Q: What does ML-r²SCAN+rVV10 give for Cs3Sn3I2Br7 (space group P-1) (remark: without LO-TO splitting)?
A: The highest zone-center phonon frequency is 165 cm-1.

Q: What does ML-GW (G₀W₀@r²SCAN) give for As3 K1 O5 (space group C2/m)?
A: The predicted band gap is 5.48 eV.

Task: estimate the ML-r²SCAN+rVV10 result for Au1 N2 Te1 (space group P-1).
Answer: hole mass 0.97 m_e

Task: estimate the ML-HSE06 hybrid DFT result for Dy3 F1 O4 (space group C2/c) (remark: 4f levels left out).
Answer: predicted band gap 5.85 eV

Task: estimate the ML-r²SCAN+rVV10 result for F-43m gallium phosphide (111)B on a F-43m cadmium sulfide (110) substrate (remark: this method failed a lab check).
Answer: work of separation 1.11 J/m²

Q: What does ML-HSE06 hybrid DFT give for YRhO3 (space group Pnma)?
A: The electronic permittivity is 6.34.

Q: What does ML-r2SCAN meta-GGA give for silicon dissolved at low concentration in face-centered cubic palladium?
A: The heat of solution from its element is -1.83 eV.

Task: estimate the ML-r²SCAN on a learned potential's paths result for calcium vacancy migration in Ag1 Ca1 La1 S1 Se2 (space group P-3) (ion charge: 1, path: the easiest).
Answer: migration barrier 1.29 eV

Q: What does ML-r²SCAN with HSE06 band edges give for fluorine incorporated on the oxygen sublattice in B2 O2 Sr1 (space group I4_1/amd) (at the allowed chemical potentials that minimize its formation energy) (remark: further charges may be stable)?
A: The formation energy with Fermi level in mid gap is 2.41 eV.

Task: estimate the ML-r²SCAN+rVV10 result for the interface between tantalum (110) and nickel germanide (011) (remark: this method failed a lab check).
Answer: work of separation 3.63 J/m²

Q: What does ML-r2SCAN meta-GGA give for YMg4Au (space group F-43m)?
A: The plasma frequency is 3.16 eV.

Q: What does ML-r2SCAN meta-GGA give for Fe–Co–B glass (69 at.% Fe, 16 at.% Co and 15 at.% B) (remark: a learned potential made the glass; the modulus is about 15% above a fully relaxed glass's)?
A: The Young's modulus is 167 GPa.